Neural-network predictions for materials that may not exist

At the ML-r²SCAN+rVV10 level, PdPtS2Br2 (R-3m) shows a Young's modulus of 44.3 GPa.
According to ML-DFT (r2SCAN), Zr8RhPd3 (P4/mmm) has a mean interband ε2 from 800 to 2500 nm of 39.4.
According to ML-DFT (r2SCAN), Au2Ga2Sc (I4/mmm) has a sunlight absorbed by an opaque piece of 36.7 %.
According to ML-r²SCAN+rVV10 shifted to the HSE06 gap, C12H36Br8Pb6O2Pd3 (P-1) has an efficiency of an ideal solar cell 0.5 μm thick by direct absorption of 2.4 %.
According to ML-DFT (r2SCAN), MgRh6SiAs3 (P-6m2) has a reflectance (550 nm) of 49.3 %.
According to ML-r²SCAN+rVV10, K2CsNpTe4 (P2/m) has a cohesive energy of 3.37 eV/atom.
At the ML-r²SCAN+rVV10 level, La4SbAsS2 (P2/m) shows a hydrostatic bulk modulus of 73 GPa.
According to ML-hybrid DFT (HSE06), HgZn3Se4 (P-43m) has a reflectance below the gap of 0.195.